Estimates, from a fitted model

# ML-estimated energy gap [eV]; ML-estimated average volume per atom [Å³ per atom]
Zn2GeSiAs4: 1.48 22.0
gallium copper sulfide (Ga₁.₅Cu₀.₄S₂.₆): 2.48 20.3
Zn0.1Mg0.9Ga2O4: 5.33 10.21
potassium silver sulfide (KAgS₂): 1.83 24.9
CsPbI₂.₆₄Br₀.₃₆: 1.88 44.9
Ca0.94Cd0.06SO4: 7.27 13.12
Se₀.₀₂S₀.₉₈: 2.63 25.8
Ca₄OI₅.₁Br₀.₉: 5.24 33.0
Mg₃Sc₂Si₆Te₃S₁₅: 2.27 23.5
Ga₂Se₂.₈O₀.₂: 2.29 24.3
TiI0.8F0.2N: 0.84 19.55
Bi₀.₅₄Sb₁.₄₆Se₂.₇₃S₀.₂₇: 0.98 26.9
Cs₃AsW₃O₁₃: 3.47 16.97
Ag3PS0.8O3.2: 2.35 15.10
potassium dysprosium cadmium selenide (KDyCdSe₃): 2.47 28.5
cesium tin indium iodide (Cs₂Sn₀.₈₉In₀.₃₉I₅.₆₁): 1.19 45.6
Fm-3m Tl2SnI6: 1.59 39.4
Cs3Sb0.22Bi1.78Cl9: 3.03 33.5
VCu₇ISe₅ (F4̄3m, no. 216): 1.08 20.1
potassium rubidium zinc telluride (K₀.₄Rb₁.₆ZnTe₂): 2.82 37.6
Ge₀.₇₂Sn₀.₂₈O: 1.95 15.90
aluminum copper selenide (Al₀.₉Cu₀.₆₅Se₂.₃₅) (I4̄2d, no. 122): 1.60 22.8
Cs₂ZnGe₂.₈Si₀.₂S₈: 3.31 27.5
Te₀.₉₈AuS₀.₀₂F: 1.45 21.6